Output of a DFT surrogate for known or invented materials.

ML-PBEsol run on tetragonal YThNb6N11 in I41/amd, no. 141 finished: intrinsic resistivity at 300 K = 107 μΩ·cm
ML-r²SCAN run on Ca3Mg2Fe5P5O5 in Cmc21 finished: estimated energy band gap = 0.00 eV
ML-r2SCAN+rVV10 run on cubic Ba3Sr2Ni4O9 in P213, no. 198, at 300 K finished: κ_L (isotopically pure) = 1.23 W/(m·K)
ML-r²SCAN run on rhombohedral barium bismuth oxide in R3, no. 146 finished: bulk modulus B = 77 GPa
ML-r2SCAN+D3 run on amorphous gallium-germanium-silicon-selenium-sulfur (9 at.% Ga, 33 at.% Ge, 7 at.% Si, 4 at.% Se and 47 at.% S) (remark: a learned potential made the glass) finished: ΔE_f = -0.31 eV per atom
ML-r2SCAN and r2SCAN+rVV10 run on cubic AgMgAsS3 in P213, no. 198 finished: ε(0) = 9.1
ML-r2SCAN+rVV10 with HSE06 band edges run on Sc (0001) coating on scheelite-structured BaWO4 (001) finished: n-type Schottky barrier = 1.12 eV
ML-r2SCAN with HSE06 band edges run on GaN (000-1) with a Pd overlayer (remark: this method failed a lab check) finished: n-type Schottky barrier = 1.48 eV